Estimates, from a fitted model

# ML-estimated band gap [eV]
Ag0.97InCd0.03Se2 1.3
Ag3TaBa2O6 (No. 12) 2.9
TiNa2Si3O9 4.1
Cs3.88K0.12Ni2Sb2Se7 1.0
Bi2NiCsS4 0.68
Zn5.53GaSn0.47O8 3.0
Ce1.5La0.5O3 2.6
GaCa3Se4Cl 3.0
Sr1.86La0.14FeSbO6 2.3
SmNd3S3O3 2.8
ZnK3O2 2.5
NaCs2Cl2I 6.1
Eu3O4Cl 2.7
Bi3AgV2O10 2.2
K5Ce0.8Gd0.2Cu2N12O24 2.5
NMo6Cl14 2.3
SnH5CF2.2Br0.8Sb2 2.6
InAgSiSe4 2.2
Mg3Sb0.64Bi1.36 0.16
Tl2SnCl5.67Br0.33 3.7
AlKSe2 3.5
CoCaSO 1.7
Rb2BiTe2S7 1.7
Ca3Sn0.91Sb2.09Se8 1.0
Ta0.85V0.15Ti2O6 1.7
CaNaB5O9 (No. 14) 5.3
Sc2S3O9 (No. 176) 5.4
MgZn0.05Cd0.95Si2P4 (I-4) 2.2
Cl0.04H1.96 13.1
Li2TiTe0.75S0.25O6 3.7
Mg7P10 1.7
HgFeNa2Ge2Se7 1.7